ML-r²SCAN gives the Al3Co–amorphous ZrO2 interface (remark: a learned potential made the glass) a unrelaxed work of separation of 1.88 J/m².

ML-r²SCAN gives the crystalline MoRu–amorphous Al2O3 interface (remark: a learned potential made the glass) a unrelaxed work of separation of 2.30 J/m².

ML-r²SCAN predicts that the Ti3Mo–amorphous ZrO2 interface, with 7 interfacial O atoms per nm² (remark: a learned potential made the glass) has a unrelaxed work of separation of 3.51 J/m².

ML-r²SCAN gives the Ru3V–amorphous HfO2 interface (remark: a learned potential made the glass) a unrelaxed work of separation of 2.36 J/m².

ML-r²SCAN predicts that W3Ta on amorphous SiO2 (remark: a learned potential made the glass) has a unrelaxed work of separation of 2.15 J/m².

ML-r²SCAN predicts that crystalline NbAlN2 on amorphous HfO2 with 2 O/nm² between them (remark: a learned potential made the glass) has a unrelaxed work of separation of 4.08 J/m².

ML-r²SCAN predicts that the largely disordered FeHf–amorphous HfO2 interface (remark: a learned potential made the glass) has a unrelaxed work of separation of 4.02 J/m².

ML-r²SCAN predicts that the crystalline ZrLaC2–amorphous ZrO2 interface (remark: a learned potential made the glass) has a unrelaxed work of separation of 3.62 J/m².